Estimated by a model fitted to DFT

TaN(11-20) (P-62m)/tetragonal Ba<sub>2</sub>Nb<sub>5</sub>O<sub>9</sub>(001) junction
functional: ML-estimated r2SCAN+rVV10
work of separation: 2 J/m²

tetragonal HfH<sub>2</sub>(112)/antifluorite Ir<sub>2</sub>P(111) junction
functional: ML-estimated r2SCAN+rVV10
work of separation: 3.4 J/m²

P6/mmm TaB2(10-11) on Fm-3m Mg2Sn(111)
functional: ML-estimated r2SCAN+rVV10
remark: this method failed a lab check: work of separation
work of separation: 1.3 J/m²

tetragonal Pt<sub>3</sub>Ge(112)/cubic ScSe(100) junction
functional: ML-estimated r2SCAN+rVV10
work of separation: 2.4 J/m²

P4/mmm CoPt(001) on Cmcm YGe3(010)
functional: ML-estimated r2SCAN+rVV10
work of separation: 4 J/m²

NaCl-type ThGe(100)/orthorhombic ZrGe<sub>2</sub>(010) junction
functional: ML-estimated r2SCAN+rVV10
work of separation: 2.2 J/m²

tetragonal ZrSiS(001)/tetragonal YSi<sub>2</sub>(001) junction
functional: ML-estimated r2SCAN+rVV10
work of separation: 0.5 J/m²

P63/mmc Mg(0001) on Pm-3m ZrIr3(100)
functional: ML-estimated r2SCAN+rVV10
work of separation: 4.1 J/m²

P213 RhSi(100) on P6222 TaGe2(10-10)
functional: ML-estimated r2SCAN+rVV10
work of separation: 2.7 J/m²

Pmmn Cu3Al(100) on P21/m TiS3(001)
functional: ML-estimated r2SCAN+rVV10
remark: this method failed a lab check: work of separation
work of separation: 0.8 J/m²

orthorhombic Sr<sub>3</sub>Sn<sub>2</sub>O<sub>7</sub>(100)/tetragonal AgGaS<sub>2</sub>(101) junction
functional: ML-estimated r2SCAN+rVV10
work of separation: 0.9 J/m²

F-43m ScPtSb(100) on F-43m TiPtSn(100)
functional: ML-estimated r2SCAN+rVV10
work of separation: 3 J/m²